Estimates, from a fitted model

# ML-estimated forbidden gap [eV]; ML-estimated static dielectric constant
Y4FeSb2S10 = 1.00, 20.4
Rb2AsAgSe4 = 1.62, 9.0
Na5SbO5 = 3.48, 8.1
tetragonal CdCu2Sn0.21Ge0.79Se4 (space group I-42m, tetragonal) = 1.15, 12.7
WFeF6 = 2.13, 5.6
Dy2RbSe6 = 1.37, 11.9
Cs2LiTa0.05Nb0.95S4 = 3.05, 7.5
Ir15Si26 = 1.06, 22.4
AlNaGe3Se8 = 2.43, 10.1
Ba0.05Na2Sr0.95GeS4 = 3.81, 10.6
Tl1.84Li0.16O = 1.34, 28.1
GaCu0.92Ni0.08O2 = 2.63, 9.9
Cs4Re2O0.5S0.5Br10 (space group I4/mmm) = 1.33, 7.0
tetragonal Ba12Ge17B8O58 (space group P-4, tetragonal) = 5.08, 9.0
tetragonal LaSbFeO (space group P4/nmm, tetragonal) = 0.23, 27.9
InNa3O6 = 3.32, 7.6
WAg2Se4 = 1.64, 7.8
monoclinic Sr2As2O7 (space group C2/m, monoclinic) = 4.98, 8.6
SrHf0.6Ti0.4O3 (space group Pm-3m) = 3.59, 71
Li5Sr3F11 = 11.11, 8.7
rhombohedral CdBr0.02Cl1.98 (space group R-3m, rhombohedral) = 5.97, 7.8
As2Ir0.92Ni0.08 = 0.94, 25.4
Ca6Al4InAs8P = 1.53, 16.7
Ge0.14Cd0.86Se = 1.75, 11.7